Crystal & Method & Remark & Electron barrier height [eV] \\
\hline
ZrCo$_2$ on 4H-SiC(000$\bar{1}$) & ML-r²SCAN with HSE06 band edges & this method failed a lab check & 1.44 \\
Nb$_4$N$_5$ on InAlP$_2$(001) & ML-r²SCAN with HSE06 band edges & this method failed a lab check & 1.21 \\
ScCu on BAs(110) & ML-r²SCAN with HSE06 band edges & this method failed a lab check & 1.34 \\
Cr on ZnO(10$\bar{1}$0) & ML-r²SCAN with HSE06 band edges & this method failed a lab check & -0.08 \\
Ni$_5$Ga$_3$ on Si(111) & ML-r²SCAN with HSE06 band edges & this method failed a lab check & 0.55 \\
TaC on Ge(111) & ML-r²SCAN with HSE06 band edges & this method failed a lab check & 0.58 \\
TiZn$_2$ on Si(111) & ML-r²SCAN with HSE06 band edges & this method failed a lab check & 0.35 \\
AuIn$_2$ on α-Ga$_2$O$_3$(0001) & ML-r²SCAN with HSE06 band edges & this method failed a lab check & 1.32 \\
Nb3Te on H-terminated diamond(111) & ML-r²SCAN with HSE06 band edges & this method failed a lab check & 4.80 \\
PdTe on AlGaN$_2$(000$\bar{1}$) & ML-r²SCAN with HSE06 band edges & this method failed a lab check & 2.89 \\
Mg$_2$Er on 4H-SiC(0001) & ML-r²SCAN with HSE06 band edges & this method failed a lab check; 4f levels left out & 1.23 \\
Fe$_5$Si$_3$ on Ge(111) & ML-r²SCAN with HSE06 band edges & this method failed a lab check & 0.59 \\
ZrNi$_2$Si$_2$ on ZnO(0001) & ML-r²SCAN with HSE06 band edges & this method failed a lab check & -0.96 \\
TaSn2 on ZnTe(001) & ML-r²SCAN with HSE06 band edges & this method failed a lab check & 1.33 \\
WNi$_4$ on 4H-SiC(000$\bar{1}$) & ML-r²SCAN with HSE06 band edges & this method failed a lab check & 1.33 \\
YZn$_3$ on CdTe(001) & ML-r²SCAN with HSE06 band edges & this method failed a lab check & 0.16 \\
Nb3Ge on Ge(001) & ML-r²SCAN with HSE06 band edges & this method failed a lab check & 0.53 \\
LaSe on Ge(111) & ML-r²SCAN with HSE06 band edges & this method failed a lab check & 0.59 \\
Na on 4H-SiC(0001) & ML-r²SCAN with HSE06 band edges & this method failed a lab check & 1.23 \\
ErAs on GaN(10$\bar{1}$0) & ML-r²SCAN with HSE06 band edges & this method failed a lab check; 4f levels left out & 1.00 \\
Ti2N on Si(001), with segregated Pt & ML-r²SCAN with HSE06 band edges & this method failed a lab check & 0.50 \\
TiNi$_2$Ga on InP(001) & ML-r²SCAN with HSE06 band edges & this method failed a lab check & 0.23 \\
ZrZn2 on H-terminated diamond(110) & ML-r²SCAN with HSE06 band edges & this method failed a lab check & 4.91 \\
CaAg on AlGaN$_2$(0001) & ML-r²SCAN with HSE06 band edges & this method failed a lab check & 1.45 \\